Surrogate-model predictions for materials that may not exist (not simulated directly)

Calculations on Sr5Si8O21 in C2/c, no. 15 with ML-PBE0 (remark: without LO-TO splitting) yield an ω_max(Γ) of 1178 cm-1.
Calculations on amorphous (SiO2)0.81(Al2O3)0.149(Ta2O5)0.042 with ML-r2SCAN (remark: a learned potential made the glass) yield an energy of formation of -2.9 eV atom⁻¹.
With ML-r2SCAN, we obtain for crystalline HfLuN2 on an a-HfO2 substrate (remark: a learned potential made the glass; this method failed a lab check) an effective work function of the metal on the dielectric of 3.5 eV.
With ML-r2SCAN+rVV10 with HSE06 band edges, we obtain for Fm-3m Cs2ZrCl6(111) on top of P-3m1 Pd3P2S8(0001) a valence band lineup (Cs2ZrCl6 measured from Pd3P2S8) of -0.6 eV.
With ML-r2SCAN+rVV10, we obtain for Lu3Mg7Bi2Sb3Te10(1-11) surface in P-1, no. 2 a VBM depth below vacuum of 4.9 eV.
With ML-r2SCAN+rVV10, we obtain for a Cmcm HfTe5(010)/I-42d AgAlSe2(101) junction (remark: this method failed a lab check) an ideal work of separation of 0.2 J m⁻².
Calculations on RuTe7O24 in P1, no. 1 with ML-HSE06 yield an estimated band-gap energy of 1.9 eV.
With ML-r2SCAN, we obtain for Mg2GeSiN4 in I-4 an isotopically pure average lattice thermal conductivity at 300 K (r2SCAN, BTE) of 67 W m-1 K-1.
With ML-r2SCAN, we obtain for CsK3Na12Nb16O32 in P-3m1, no. 164 an estimated band-gap energy of 1.0 eV.
Calculations on BaYCuO3 in P63/mmc, no. 194 with ML-HSE06, on the structure from r2SCAN+U yield a high-frequency dielectric constant of 3.9.
Calculations on a dilute Ga solute in Zr in P63/mmc with ML-r2SCAN yield an enthalpy of dissolution of the solute from its elemental form of -0.9 eV.
Calculations on Co on the Ca site in SrCa5O6 in C2/m, no. 12 (defect formation energy minimized over growth conditions) with ML-r2SCAN with HSE06 band edges (remark: further charges may be stable) yield a formation energy (E_F = E_g/2) of 1.0 eV.
With ML-r2SCAN, we obtain for Ga2SiTe(112) surface in P-4m2, no. 115 a VBM depth below vacuum of 4.9 eV.
With ML-r2SCAN, with HSE06's ε∞, we obtain for CdGaON in Pca21, no. 29 a static dielectric constant κ of 11.
With ML-r2SCAN+rVV10, we obtain for the PtSi(210) (MnP type)/Sb(0001) interface (remark: this method failed a lab check) an ideal work of separation of 1.0 J m⁻².
With ML-r2SCAN, we obtain for Y8InSe4 in I4/m, no. 87 an estimated band-gap energy of 0.0 eV.